Machine-learning estimates, not calculations

At the ML-predicted r²SCAN+rVV10 level, P63/mmc Ru(10-10) on Pnma PtSi(100) shows a work of separation of 4.17 J/m². At the ML-predicted r²SCAN+rVV10 level, BaAgP (0001) (P6_3/mmc) covered by Ti (10-11) (P6_3/mmc) (remark: this method failed a lab check: work of separation) shows a work of separation of 0.77 J/m². According to ML-predicted r²SCAN+rVV10, I4/mmm Mn2Au(001) on Fm-3m K2PdCl6(100) (remark: this method failed a lab check: work of separation) has a work of separation of 1.76 J/m². According to ML-predicted r²SCAN+rVV10, I-42d CdSnAs2(100) on Ima2 Ba2In2O5(100) has a work of separation of 2.06 J/m². According to ML-predicted r²SCAN+rVV10, ZrOS (100) (P2_13) covered by ZrSi (010) (Cmcm) (remark: this method failed a lab check: work of separation) has a work of separation of 1.32 J/m². According to ML-predicted r²SCAN+rVV10, RbTmO2 (0001) (R-3m) covered by Co2FeAl (111) (Fm-3m) (remark: this method failed a lab check: work of separation) has a work of separation of 0.42 J/m². According to ML-predicted r²SCAN+rVV10, Im-3m Fe(110) on Pnma Nb2C(201) has a work of separation of 4.32 J/m². At the ML-predicted r²SCAN+rVV10 level, TaN (11-20) (P-62m) covered by BaNbO3 (100) (Pm-3m) shows a work of separation of 2.26 J/m². At the ML-predicted r²SCAN+rVV10 level, F-43m LuNiSb(110) on Fm-3m CaSe(100) shows a work of separation of 0.75 J/m². At the ML-predicted r²SCAN+rVV10 level, PtSe2 (0001) (P-3m1) covered by HgPo (110) (Fm-3m) shows a work of separation of 0.46 J/m². According to ML-predicted r²SCAN+rVV10, BaTiF6 (11-20) (R-3m) covered by BaNiO3 (11-20) (P6_3/mmc) has a work of separation of 0.7 J/m². At the ML-predicted r²SCAN+rVV10 level, ScF3 (100) (Pm-3m) covered by Mg (0001) (P6_3/mmc) (remark: this method failed a lab check: work of separation) shows a work of separation of 0.55 J/m². At the ML-predicted r²SCAN+rVV10 level, Cmcm NiB(111) on Fddd TiSi2(111) shows a work of separation of 2.31 J/m². According to ML-predicted r²SCAN+rVV10, a Ga (010)/Y2SiO5 (001) stack (remark: this method failed a lab check: a work of adhesion's change between two substrates) has a work of separation of 0.92 J/m². According to ML-predicted r²SCAN+rVV10, Rh2O3 (100) (Pbcn) covered by In (110) (I4/mmm) (remark: this method failed a lab check: work of separation) has a work of separation of 2.07 J/m². At the ML-predicted r²SCAN+rVV10 level, ScGe (001) (Cmcm) covered by TaRu (110) (P4/mmm) shows a work of separation of 3.13 J/m².